Machine-learning estimates, not calculations

When CsCl-type PrHg(100) grown on hexagonal La(0001) is calculated with ML-estimated r²SCAN+rVV10, the work per unit area to separate the interface into two free surfaces is 1.91 J/m².

When LiTaO3(11−20) (lithium niobate type) covered by Ir(001) is calculated with ML-estimated r²SCAN+rVV10 (remark: this method failed a lab check: a work of adhesion's change between two substrates), the reversible work per unit area to separate the interface into two free surfaces is 1.75 J/m².

We ran ML-estimated r²SCAN+rVV10 on ferroelectric orthorhombic HfO2(100) grown on sillenite Bi12SiO20(100) and found that its work per unit area to separate the interface into two free surfaces is 1.66 J/m².

When L12 VIr3(110) grown on cubic ScPt(110) is calculated with ML-estimated r²SCAN+rVV10, the work per unit area to separate the interface into two free surfaces is 4.32 J/m².